Compound; Symmetry; Case; Method; E_vac − E_VBM [eV]
RuRhNaO4(110); #62; from the bulk band edges; ML-HSE06; 5.7